Cu (space group Fm-3m), dilute Zr solute
functional: ML-r2SCAN
enthalpy of dissolution of the solute from its elemental form: 0.7 eV

Mn (space group I-43m), isolated Mg impurity
functional: ML-r2SCAN
enthalpy of dissolution of the solute from its elemental form: 0.2 eV

Cr (space group Im-3m), dilute Sn solute
functional: ML-r2SCAN
enthalpy of dissolution of the solute from its elemental form: 1.1 eV

Pt (space group Fm-3m), isolated Pd impurity
functional: ML-r2SCAN
enthalpy of dissolution of the solute from its elemental form: -0.2 eV

Mg (space group P6/mmm), isolated Rh impurity
functional: ML-r2SCAN
enthalpy of dissolution of the solute from its elemental form: -1.1 eV

Ru (space group Im-3m), isolated Co impurity
functional: ML-r2SCAN
enthalpy of dissolution of the solute from its elemental form: 0.4 eV

La (space group P63/mmc), isolated Ag impurity
functional: ML-r2SCAN
enthalpy of dissolution of the solute from its elemental form: 0.0 eV

Li (space group P4132), isolated S impurity
functional: ML-r2SCAN
enthalpy of dissolution of the solute from its elemental form: -2.7 eV